Predictions of a model fitted to DFT for real and hypothetical materials

ML-r2SCAN, against HSE06's band edges run on SrZnOTe (space group P63mc, hexagonal), copper dopant on a zinc site finished: deepest defect energy level (above the VBM or below the CBM, whichever is closer) = 0.86 eV
ML-r2SCAN, against HSE06's band edges run on Si (space group Fd-3m), Ga on Si's site finished: deepest defect energy level (above the VBM or below the CBM, whichever is closer) = 0.166 eV
ML-r2SCAN, against HSE06's band edges run on CsGaH3 (space group C2/m, monoclinic), manganese dopant on a gallium site finished: deepest defect energy level (above the VBM or below the CBM, whichever is closer) = 1.81 eV
ML-r2SCAN, against HSE06's band edges run on CdBe2Se3 (space group Fdd2), interstitial Ga finished: deepest defect energy level (above the VBM or below the CBM, whichever is closer) = 1.38 eV
ML-r2SCAN, against HSE06's band edges run on CdZnS2 (space group P-4m2), Co on Cd's site finished: deepest defect energy level (above the VBM or below the CBM, whichever is closer) = 0.63 eV
ML-r2SCAN, against HSE06's band edges run on Ac2NHCl2 (space group Ibam, orthorhombic), carbon dopant on a nitrogen site finished: deepest defect energy level (above the VBM or below the CBM, whichever is closer) = 2.03 eV
ML-r2SCAN, against HSE06's band edges run on Pb4TiO6 (space group Cc, monoclinic), bismuth dopant on a titanium site finished: deepest defect energy level (above the VBM or below the CBM, whichever is closer) = 1.34 eV
ML-r2SCAN, against HSE06's band edges run on Rh4GeO8 (space group C2/m, monoclinic), rhodium self-interstitial finished: deepest defect energy level (above the VBM or below the CBM, whichever is closer) = 1.11 eV
ML-r2SCAN, against HSE06's band edges run on CdP2 (space group P43212, tetragonal), copper dopant on a cadmium site finished: deepest defect energy level (above the VBM or below the CBM, whichever is closer) = 0.51 eV
ML-r2SCAN, against HSE06's band edges run on Cu7GaAl6O14 (space group C2/m), In on O's site finished: deepest defect energy level (above the VBM or below the CBM, whichever is closer) = 1.26 eV
ML-r2SCAN+rVV10, against HSE06's band edges run on As8S9 (space group P2/c, monoclinic), interstitial silver finished: deepest defect energy level (above the VBM or below the CBM, whichever is closer) = 0.58 eV
ML-r2SCAN, against HSE06's band edges run on Zn2AlPN4 (space group I-4), C on N's site finished: deepest defect energy level (above the VBM or below the CBM, whichever is closer) = 1.79 eV